formula  space group  method  valence-band hole effective mass [mₑ]
Ba2O21Ra4Sr6  P-1  ML-r2SCAN+rVV10  4